Estimates, from a fitted model

# ML-estimated formation enthalpy [eV/atom]; ML-estimated bulk modulus [GPa]; ML-estimated Debye temperature [K]; ML-estimated thermal conductivity κ [W/mK]; ML-estimated melting point [K]
Ag9CuLi3O7 -0.66 77 210 1.17 979
I₄Se 0.03 10 103 0.62 382
LaNiO₄Sc -3.08 150 462 3.32 2208
AuI₃ -0.06 13 104 0.71 504
LaAu6 -0.38 120 167 26.7 1420
Ba₂ErI₇ -1.88 18 121 0.399 1035
AsLuPbS₅ -0.86 35 204 0.87 1112
Ge2CoNi -0.26 150 389 22.4 1171
hexagonal Cd₂Fe (P6/mmm) 0.12 75 228 18.9 969
YRu2 (Fd-3m) -0.26 170 262 13.8 1995
orthorhombic Cl₃OTi₂ (Immm) -2.23 29 263 2.59 1129
Br₅Sb -0.47 7.8 107 0.79 317
Fe₃Mo 0.02 210 478 16.4 1656
AsHO -0.71 15 225 2.94 401
Br₁₉Cs₂Hg₄In₃ -1.03 13 111 0.358 656
As₃Ce₅ -1.25 61 223 1.84 2014
Mo₃O₁₀Rb₂ -2.09 24 224 2.03 890
ILi₆PSe₅ -1.10 26 221 1.12 1006
Ti2GeO6 -2.82 210 733 5.9 1772
H₂Hg 0.26 15 134 2.90 302
Ce2TeF4 -3.81 71 284 2.14 1720
CoHf3Na4O9 -2.85 120 434 2.36 1771
orthorhombic O₃SmYb (Pnma) -3.77 150 396 3.07 2584
C₃Ni 0.36 160 693 36.5 1438